Estimated by a model fitted to DFT

hexagonal YB<sub>2</sub>(11-20) deposited on cubic RbCl(110) | estimated r2SCAN+rVV10 (remark: this method failed a lab check: work of separation) | ideal work of separation: 0.5 J/m2
tetragonal W<sub>2</sub>B(101) deposited on tetragonal CrO<sub>2</sub>(101) | estimated r2SCAN+rVV10 | ideal work of separation: 3.5 J/m2
Cmcm HfGe2(010) on P63/mmc Nb2GaC(0001) | estimated r2SCAN+rVV10 | ideal work of separation: 4.5 J/m2
Pm-3m VIr3(100) on Pbam Y4C5(100) | estimated r2SCAN+rVV10 | ideal work of separation: 2.9 J/m2